Within ML-DFT (r2SCAN), Ag2C3S3 in P-1 (remark: without LO-TO splitting) is found to have a highest optical phonon frequency at Γ of 1483 1/cm. a Ga4SiSb2Te(110) slab in I-42m was studied in ML-DFT (r2SCAN), where its γ_surf equals 0.63 J/m^2. Pu2HfBeTl3Te7 in P-1 was studied in ML-hybrid DFT (HSE06), where its estimated Eg equals 0.26 eV. A B interstitial (B_i) in B6PoO12 in P42/mbc was studied in ML-hybrid DFT (HSE06) (remark: further charges may be stable), where its (0/+) thermodynamic transition level above the valence band edge equals 2.43 eV. the niobium bismuth molybdenum oxide Nb4Bi4Mo3O26 in P-4 was studied in ML-r2SCAN+rVV10, where its shear modulus equals 45.6 GPa. F-43m LiAlGe(110) on P-3m1 SrMg2Bi2(0001) was studied in ML-r2SCAN+rVV10 with HSE06 band edges, where its valence band offset ΔEv (positive if lower in SrMg2Bi2) equals 0.08 eV. a RbNaZn3GeTe3Se3(021) slab in P-1 was studied in ML-DFT (r2SCAN), where its γ_surf equals 0.23 J/m^2. A neutral vacant Se site (Va_Se) in barium tungsten selenide BaWSe2 in P-6m2 (Se-rich) was studied in ML-r2SCAN+rVV10, where its defect formation energy equals 3.66 eV. Al incorporated on the Zn sublattice (Al_Zn) in BaZnO2 (barium zinc oxide) in P3121 was studied in ML-r2SCAN with HSE06 band edges (remark: further charges may be stable), where its (0/+) thermodynamic transition level above the valence band edge equals 3.91 eV. Y(0001) on ZnO(11−20) (wurtzite structure) was studied in ML-r2SCAN+rVV10 (remark: this method failed a lab check), where its W_sep equals 3.05 J/m^2. Within ML-DFT (r2SCAN), Y4Ni2SiGe4 in C2/m is found to have a plasma energy of 2.60 eV. Within ML-DFT (r2SCAN), a (010) slab of Y3Pt5 intermetallic in Cmcm is found to have an electron work function of 3.74 eV. Within ML-r2SCAN+U, Zn2Ta2VO8 in C2/c is found to have an effective mass of a hole (m*h) of 16.5 m0. BaSrGdNbO6 in P-1 was studied in ML-DFT (r2SCAN), where its clamped-ion permittivity ε∞ computed with the r2SCAN functional equals 4.46. Zn0.875Mg0.125Se0.9375Te0.0625/Si0.25Ge0.65625Sn0.09375 on Si0.25Ge0.75(001) was studied in ML-HSE06+SOC (remark: this method failed a lab check), where its valence band offset ΔEv (positive if lower in Si0.25Ge0.65625Sn0.09375) equals -1.42 eV. Within an ML model of the study of adsorption in HSE06+D4 (starting from r2SCAN's structures), the (120) surface of MgTiNb2O8 in P2 is found to have an E_ads of CO (HSE06+D4) of -0.70 eV. Within ML-DFT (r2SCAN), Y2Ga8CoPt3 intermetallic in P-62m is found to have an estimated Eg of 0.00 eV. Pb2GeVO6 in I4/mmm was studied in ML-r2SCAN+U and HSE06, where its ε(0) equals 60.0. Within ML-r2SCAN+rVV10, C4H4CuF4P2NbO in Cmce (remark: without LO-TO splitting) is found to have a highest optical phonon frequency at Γ of 2925 1/cm. Within an ML model of a learned potential, melt-quenched amorphous Si0.24As0.33Te0.3Se0.13 is found to have a mass density (ρ) of 4.23 g cm⁻³. A (100) slab of barium iridium oxide BaIr2O6 in P21/m was studied in ML-RPBE, where its DFT (RPBE) adsorption energy for H* equals -1.07 eV. Within ML-r2SCAN+rVV10 with HSE06 band edges, Rh(111) deposited on Al2O3(100) (β-gallia structure) is found to have a ΦBn of 3.00 eV. the O-terminated diamond(001)/Hf5Si3 interface was studied in ML-r2SCAN with HSE06 band edges (remark: this method failed a lab check), where its ΦBn equals 2.95 eV. W incorporated on the Ta sublattice (W_Ta) in BaTa2O6 (barium metatantalate) in P42/mnm was studied in ML-r2SCAN with HSE06 band edges (remark: further charges may be stable), where its (-/0) thermodynamic transition level above the valence band edge equals 3.85 eV.